Estimates from a network trained on simulations for real and hypothetical materials

amorphous Zr0.42Nb0.32La0.26Ox by ML-r2SCAN with HSE06's shift (remark: a learned potential made the glass; this method failed a lab check) => predicted Tauc gap 4.56 eV
amorphous Ca0.48W0.43Hf0.09Ox by ML-r2SCAN with HSE06's shift (remark: a learned potential made the glass; this method failed a lab check) => predicted Tauc gap 4.61 eV
amorphous Ga41Sn11W24S24 by ML-r2SCAN with HSE06's shift (remark: a learned potential made the glass; this method failed a lab check) => predicted Tauc gap 1.58 eV
amorphous germanium hafnium oxide (Hf/(Ge+Hf) = 0.45) by ML-r2SCAN with HSE06's shift (remark: a learned potential made the glass; this method failed a lab check) => predicted Tauc gap 5.00 eV
amorphous Sr0.72Sn0.15Hf0.13Ox by ML-r2SCAN with HSE06's shift (remark: a learned potential made the glass; this method failed a lab check) => predicted Tauc gap 4.00 eV
amorphous Te0.68Ta0.25Zr0.07Ox by ML-r2SCAN with HSE06's shift (remark: a learned potential made the glass; this method failed a lab check) => predicted Tauc gap 3.73 eV
amorphous SiPZrOx (Si:P:Zr = 77:17:6) by ML-r2SCAN with HSE06's shift (remark: a learned potential made the glass; this method failed a lab check) => predicted Tauc gap 6.34 eV
amorphous Zr–As–Se (9 at.% Zr, 31 at.% As and 60 at.% Se) by ML-r2SCAN with HSE06's shift (remark: a learned potential made the glass; this method failed a lab check) => predicted Tauc gap 1.55 eV